ML estimates for possibly hypothetical materials:

Calculations on the β-Al0.75Ga1.25O3/β-AlGaO3 heterojunction grown on β-In0.25Ga1.75O3(−201) with an ML model of a dielectric-dependent hybrid + SOC (remark: this method failed a lab check) yield a ΔE_v (first layer relative to the second layer) of 0.07 eV.